Estimates from a network trained on simulations for materials that may not exist

ML-r2SCAN meta-GGA gives Rb3NaZn2Ge2 in Pm a hole effective mass of 1.30 m_e.
ML-r2SCAN+rVV10 gives AgYSe2 in R-3m a hole effective mass of 0.47 m_e.
ML-r2SCAN+U predicts that Sr2CaNd3Co3O12 in P-1 has a hole effective mass of 2.51 m_e.
ML-r2SCAN+U predicts that CoO2 in P-31m has a hole effective mass of 2.35 m_e.
ML-r2SCAN+rVV10 predicts that CsRb3Pu2Br4Cl8 in I222 has a hole effective mass of 7.5 m_e.
ML-r2SCAN+rVV10 predicts that KRb3MgI6 in P21 has a hole effective mass of 4.6 m_e.
ML-r2SCAN meta-GGA predicts that Li2BiScSe4 in P2/m has a hole effective mass of 0.46 m_e.
ML-r2SCAN+U predicts that Ba8Fe8O23 in Amm2 has a hole effective mass of 5.1 m_e.
ML-r2SCAN meta-GGA gives KRbSb2O8 in C2/m a hole effective mass of 6.0 m_e.
ML-r2SCAN+rVV10 gives GaSbS3 in P21/m a hole effective mass of 0.76 m_e.
ML-r2SCAN+rVV10 predicts that FrKNaSb in P1 has a hole effective mass of 2.58 m_e.
ML-r2SCAN+U+rVV10 gives Mn3Ti5O16 in Cm a hole effective mass of 7.4 m_e.